Estimated by a model fitted to DFT

- monoclinic HfO2, nearest-neighbour configuration of Lu substituting for Hf and substitutional As on the O site: ML-predicted HSE06 (remark: shallow levels aren't counted) +6/+4 level, VBM-referenced 1.1 eV
- zinc-blende GaAs [F-43m], vacancy on the Ga site beside As on the Ga site: ML-estimated HSE06 (remark: shallow levels aren't counted) transition level above valence band (0/-1) 0.38 eV
- wurtzite ZnO, cadmium atom occupying a zinc site next to a Cl_O substitution: ML-HSE06 binding energy with pair and constituents neutral 0.01 eV
- baddeleyite (ZrO2), In_Zr substitution next to substitutional P on the O sublattice: ML-HSE06 (remark: shallow levels aren't counted) ε(+6/+4) above the valence band maximum 1.46 eV
- La2O3, interstitial Mg carrying total charge 0, hexagonal: estimated r2SCAN diffusion barrier 1.03 eV
- zinc-blende CdTe, Cu on Cd's site next to I on Te's site: surrogate HSE06 Fermi-level-dependent binding energy at mid-gap 0.49 eV
- wurtzite AlN [P63mc], Ga on the Al sublattice paired with a single Na atom replacing Al at nearest-neighbour distance: surrogate HSE06 fixed-charge binding energy (q = +1) 0.06 eV
- wurtzite GaN, W occupying one Ga site directly beside the Nb-on-Ga substitution: estimated HSE06 (remark: shallow levels aren't counted) transition level above valence band (+1/0) 2.8 eV
- Si2N2O [Cmc21], Se atom occupying a N site beside Sc in place of one Si atom: surrogate HSE06 binding energy (positive if they attract) (Fermi level at the valence band's top) 0.67 eV
- crystalline InGaZnO4, with Ga and Zn ordered in rows, substitutional Si on the Ga sublattice next to a missing Ga atom: ML-predicted HSE06 pair binding energy for a Fermi level at the valence band's top 0.59 eV
- 4H-SiC, vacancy-assisted I on C sites (with V_C) with charge -1: ML-r2SCAN kinetic barrier to long-range diffusion 4.38 eV
- bixbyite Sc2O3, one Y atom in place of a host Sc atom in the first coordination shell of the Zr_Sc substitutional defect: ML-predicted HSE06 binding energy (positive if they attract) (Y_Sc(0) + Zr_Sc(-1) → Y_Sc–Zr_Sc(-1)) 0.2 eV